# A fitted model's guesses for real and hypothetical materials (not calculations)

crystalline AuBe/amorphous HfO₂ gate stack, interfacial oxygen 4.5 nm⁻² / ML-r2SCAN meta-GGA (remark: a learned potential made the glass; this method failed a lab check) / effective work function 4.35 eV
largely disordered Ba₃Al/amorphous Al₂O₃ gate stack / ML-r2SCAN meta-GGA (remark: a learned potential made the glass; this method failed a lab check) / effective work function 3.13 eV
largely disordered HfPd on amorphous Al2O3 / ML-r2SCAN meta-GGA (remark: a learned potential made the glass; this method failed a lab check) / effective work function 3.75 eV
largely disordered Zn₃Pt/amorphous HfO₂ gate stack, interfacial oxygen 7 nm⁻² / ML-r2SCAN meta-GGA (remark: a learned potential made the glass; this method failed a lab check) / effective work function 4.81 eV
Au₃Tl/amorphous Al₂O₃ gate stack / ML-r2SCAN meta-GGA (remark: a learned potential made the glass; this method failed a lab check) / effective work function 4.31 eV
Tc₃Bi/amorphous Al₂O₃ gate stack, interfacial oxygen 4.5 nm⁻² / ML-r2SCAN meta-GGA (remark: a learned potential made the glass; this method failed a lab check) / effective work function 4.94 eV
largely disordered CdZr/amorphous ZrO₂ gate stack / ML-r2SCAN meta-GGA (remark: a learned potential made the glass; this method failed a lab check) / effective work function 3.60 eV
crystalline NbScN₂/amorphous Al₂O₃ gate stack, interfacial oxygen 7 nm⁻² / ML-r2SCAN meta-GGA (remark: a learned potential made the glass; this method failed a lab check) / effective work function 5.48 eV
largely disordered Tl₃Si/amorphous HfO₂ gate stack / ML-r2SCAN meta-GGA (remark: a learned potential made the glass; this method failed a lab check) / effective work function 3.89 eV
AgV/amorphous HfO₂ gate stack / ML-r2SCAN meta-GGA (remark: a learned potential made the glass; this method failed a lab check) / effective work function 3.84 eV
Be₃Nb/amorphous HfO₂ gate stack / ML-r2SCAN meta-GGA (remark: a learned potential made the glass; this method failed a lab check) / effective work function 3.63 eV
Al₃Sr/amorphous Al₂O₃ gate stack / ML-r2SCAN meta-GGA (remark: a learned potential made the glass; this method failed a lab check) / effective work function 3.36 eV
BeSc on amorphous Al2O3 / ML-r2SCAN meta-GGA (remark: a learned potential made the glass; this method failed a lab check) / effective work function 3.44 eV
Ga₃Au/amorphous ZrO₂ gate stack / ML-r2SCAN meta-GGA (remark: a learned potential made the glass; this method failed a lab check) / effective work function 3.93 eV
crystalline Mo₃W/amorphous HfO₂ gate stack / ML-r2SCAN meta-GGA (remark: a learned potential made the glass; this method failed a lab check) / effective work function 3.93 eV
NiSi₃/amorphous HfO₂ gate stack / ML-r2SCAN meta-GGA (remark: a learned potential made the glass; this method failed a lab check) / effective work function 3.78 eV